# Output of a DFT surrogate (not first-principles results)

ML-r2SCAN run on La2GaHf (R-3m, rhombohedral) finished: permittivity at 633 nm (ε2) = 25
ML-r2SCAN run on Mn2Pd3Cu (Cmmm, orthorhombic) finished: permittivity at 633 nm (ε2) = 30
ML-r2SCAN+rVV10 run on Gd4Pd4Bi3Sb5 (P-4m2, tetragonal) finished: permittivity at 633 nm (ε2) = 15
ML-r2SCAN run on EuPuF6 (Fm-3m, cubic) finished: permittivity at 633 nm (ε2) = 0
ML-r2SCAN run on SrPt2NbPd (P4/mmm, tetragonal) finished: permittivity at 633 nm (ε2) = 19
ML-r2SCAN run on NbRh3Ga2 (P4/mmm, tetragonal) finished: permittivity at 633 nm (ε2) = 26
ML-r2SCAN run on TmPtGa (Pnma, orthorhombic) finished: permittivity at 633 nm (ε2) = 13
ML-r2SCAN run on Sr3Co2Si4Pd2 (Cm, monoclinic) finished: permittivity at 633 nm (ε2) = 13
ML-r2SCAN run on Ba2Tm12Zn12Ni27Rh (I4mm) finished: permittivity at 633 nm (ε2) = 18
ML-r2SCAN run on Y3Ni7As4 (R3m) finished: permittivity at 633 nm (ε2) = 17
ML-r2SCAN run on LuIrGe2 (Cmcm, orthorhombic) finished: permittivity at 633 nm (ε2) = 15
ML-r2SCAN run on Li3Sc2Sn3 (P63/mcm, hexagonal) finished: permittivity at 633 nm (ε2) = 19